Estimated by a model fitted to DFT

Pm-3m TbHg(111) on Pm-3m Ti3AlC(111)
functional: surrogate r2SCAN+rVV10
W_sep: 3.04 J/m2

LaPt2 (111) covered by NdGa2 (0001)
functional: surrogate r2SCAN+rVV10
W_sep: 2.67 J/m2

Fm-3m Co2FeAl(110) on P63/mmc Zr(0001)
functional: surrogate r2SCAN+rVV10
W_sep: 4.21 J/m2

P4/mmm CoPt(001) on C2/m NbTe2(10-1)
functional: surrogate r2SCAN+rVV10
W_sep: 1.77 J/m2

TaSi2 (0001) covered by ZrRu (110)
functional: surrogate r2SCAN+rVV10
W_sep: 4.35 J/m2

TiB2 (0001) covered by Sc5Ge3 (10-10)
functional: surrogate r2SCAN+rVV10
W_sep: 4.6 J/m2

LuNiSb (110) covered by Cu3TaS4 (110)
functional: surrogate r2SCAN+rVV10
W_sep: 1.42 J/m2

SrTl (100) covered by ScPd3 (111)
functional: surrogate r2SCAN+rVV10
W_sep: 2.19 J/m2

Cu3Ge (001) covered by Ti2InN (0001)
functional: surrogate r2SCAN+rVV10
W_sep: 4.01 J/m2

Im-3m V(100) on P63/mmc Ru(10-10)
functional: surrogate r2SCAN+rVV10
W_sep: 5.53 J/m2

OsAl2 (001) covered by Y4C5 (110)
functional: surrogate r2SCAN+rVV10
remark: this method failed a lab check: work of separation
W_sep: 2.22 J/m2

ZnO2H2 (001) covered by AlAsO4 (01-12)
functional: surrogate r2SCAN+rVV10
W_sep: 1.75 J/m2